Q: What does ML-r²SCAN+rVV10 give for Cs2CeSc3Cl14 [P21]?
A: The effective mass of electrons is 25.4 mₑ.

Task: estimate the ML-r2SCAN meta-GGA result for Li8Sc4Te2O19 [P-3].
Answer: effective mass of electrons 1.30 mₑ

Q: What does ML-r2SCAN meta-GGA give for Ca2AlNbO6 [P21/c]?
A: The effective mass of electrons is 1.69 mₑ.

Task: estimate the ML-r2SCAN meta-GGA result for Na2CdV2O6Cl2 [Cm, #8].
Answer: effective mass of electrons 7.5 mₑ

Q: What does ML-r2SCAN meta-GGA give for KReF6 [C2/m, #12]?
A: The effective mass of electrons is 18.8 mₑ.

Task: estimate the ML-r2SCAN meta-GGA result for Y21Hf2Al7Cu2Te42O5 [Cmc2_1, #36].
Answer: effective mass of electrons 1.00 mₑ

Task: estimate the ML-r2SCAN meta-GGA result for Y4Bi8Ta3PO28 [P2/m, #10].
Answer: effective mass of electrons 0.71 mₑ

Task: estimate the ML-r2SCAN meta-GGA result for Pb2P2O5 [P2_1/c, #14].
Answer: effective mass of electrons 0.84 mₑ

Q: What does ML-r²SCAN+rVV10 give for Gd2Mo3O12 [P63/mmc]?
A: The effective mass of electrons is 2.42 mₑ.

Q: What does ML-HSE06 with spin-orbit coupling where it matters, over all directions give for BaDy2Sb2O9 [R-3m, #166]?
A: The effective mass of electrons is 0.40 mₑ.

Q: What does ML-r²SCAN+rVV10 give for Si13F12O3 [P21]?
A: The effective mass of electrons is 1.53 mₑ.

Task: estimate the ML-r²SCAN+rVV10 result for C13H10ClN3OSe [P-1, #2].
Answer: effective mass of electrons 6.0 mₑ

Q: What does ML-r²SCAN+rVV10 give for C24H30N8Te6Mo2 [P-1, #2]?
A: The effective mass of electrons is 4.6 mₑ.

Task: estimate the ML-r2SCAN meta-GGA result for wesselsite (strontium copper tetrasilicate).
Answer: effective mass of electrons 35 mₑ

Q: What does ML-r²SCAN+U give for FMn2(PO4)2·2H2O [P1, #1]?
A: The effective mass of electrons is 3.2 mₑ.

Q: What does ML-r²SCAN+rVV10 give for N10H13BiI2O2 [P1]?
A: The effective mass of electrons is 2.70 mₑ.

Q: What does ML-r²SCAN+rVV10 give for Ag2H5C5I3Br3N [C2/c, #15]?
A: The effective mass of electrons is 2.03 mₑ.

Q: What does ML-r2SCAN meta-GGA give for MgAl14Te21S [Cc, #9]?
A: The effective mass of electrons is 0.51 mₑ.

Task: estimate the ML-r2SCAN meta-GGA result for RaYZnRuO6 [Cm, #8].
Answer: effective mass of electrons 6.3 mₑ

Q: What does ML-r2SCAN meta-GGA give for PdSi64 [R-3m, #166]?
A: The effective mass of electrons is 0.38 mₑ.

Task: estimate the ML-r²SCAN+U+rVV10 result for Rb3GaBr6 [P2_1/c, #14].
Answer: effective mass of electrons 0.78 mₑ

Q: What does ML-r²SCAN+rVV10 give for BH19C13N8O8 [P-1, #2]?
A: The effective mass of electrons is 8.9 mₑ.

Task: estimate the ML-r²SCAN+rVV10 result for PbSeCl [C2/m].
Answer: effective mass of electrons 0.52 mₑ

Q: What does ML-r2SCAN meta-GGA give for Ca6Zr2Zn3O13 [I4/mmm, #139]?
A: The effective mass of electrons is 0.49 mₑ.

Q: What does ML-r²SCAN+rVV10 give for Na3Ba3AsP2 [P-62m]?
A: The effective mass of electrons is 0.41 mₑ.

Q: What does ML-r²SCAN+U give for KCo(SO4)2 [P-1, #2]?
A: The effective mass of electrons is 15.9 mₑ.

Q: What does ML-r²SCAN+rVV10 give for Zn2ICl3 [Pmm2, #25]?
A: The effective mass of electrons is 0.35 mₑ.

Q: What does ML-r2SCAN meta-GGA give for SrBi6V4O20 [P-1, #2]?
A: The effective mass of electrons is 3.8 mₑ.

Q: What does ML-r²SCAN+U+rVV10 give for RbHgAl2Cl8 [P-1]?
A: The effective mass of electrons is 5.3 mₑ.

Q: What does ML-r²SCAN+rVV10 give for C6H18Cl2N18O4Zn [P3, #143]?
A: The effective mass of electrons is 7.7 mₑ.

Task: estimate the ML-r2SCAN meta-GGA result for NaKBeH4 [Cmcm, #63].
Answer: effective mass of electrons 0.68 mₑ

Task: estimate the ML-r2SCAN meta-GGA result for BeMg2S3 [P-3m1].
Answer: effective mass of electrons 0.46 mₑ